Estimates, from a fitted model

# ML-estimated in-plane lattice constant [Å]; ML-estimated formation enthalpy [eV/atom]; ML-estimated Debye temperature Θ_D [K]; ML-estimated melting temperature [K]; ML-estimated modulus of compression [gigapascals]
H10TeO8 [P-421c]: 8.1 -1.0 351 430 23
CuMn2Ba2P2O2 [No. 139]: 4.04 -1.6 305 1600 70
VGeAs2O9 [No. 130]: 7.7 -1.7 401 1100 38
Bi3Cu4Gd [No. 129]: 5.05 -0.23 190 1000 72
Ga3Sr2C2 [No. 194]: 4.15 -0.25 336 1300 69
Zn(AlC)2 [P-3m1]: 3.24 -0.17 654 1800 160
MnNdO4 [No. 141]: 6.9 -2.6 393 1800 120
Rh6In32S21 [No. 157]: 8.9 -0.57 223 1100 58
SnAg2GeS4 [No. 121]: 6.23 -0.35 200 920 42
FeCu0.8Ni0.2O2 [No. 166]: 3.66 -1.4 425 1500 150
Fe1.06Co0.94B [No. 140]: 5.26 -0.27 591 1700 240
CeO0.3F0.7BiS2 [No. 129]: 4.03 -2.0 231 1500 71
InFe [No. 225]: 5.65 0.03 276 1200 90
Al3NaCs2I12 [No. 166]: 10.0 -1.2 99.5 600 9
Cu2Tl5I4Br5 [No. 140]: 9.5 -0.67 110 600 17
VYbY3S7 [No. 173]: 10.9 -2.1 311 1700 72
CrSmAsF [No. 129]: 3.96 -2.0 285 1600 79
AuHf2C [No. 194]: 3.31 -0.8 282 2400 190
RhGa3Sr2 [No. 194]: 6.8 -0.60 253 1200 57
ZnNa5NO2 [No. 123]: 4.88 -1.0 395 1000 47
PbPdNd [No. 189]: 7.6 -0.8 205 1500 80
Li3HO [No. 221]: 3.68 -1.4 841 1100 51
Co2CaKF7 [No. 227]: 8.3 -3.0 407 1200 69
CaV4Cr3O12 [Im-3]: 7.1 -2.6 640 2100 200
CdY2Ge2 [No. 127]: 7.5 -0.79 325 1700 79
Ga0.09In1.91Se3 [No. 169]: 7.6 -0.65 185 1100 32
Mn3Cu0.32C0.68N0.86 [No. 221]: 3.80 -0.25 503 1500 150
Ti2Mn2Dy [No. 164]: 4.07 -0.13 306 1500 80
Mo3Sb2.35Se4.65 [No. 229]: 7.9 -0.51 242 1500 65
Nd0.06Y0.94Ge2 [No. 227]: 7.3 -0.67 286 1400 79
Ca0.78Co0.22Cr2S4 [No. 227]: 10.2 -1.2 360 1600 75
Al3Na9P8O29 [No. 165]: 9.1 -2.7 510 1200 53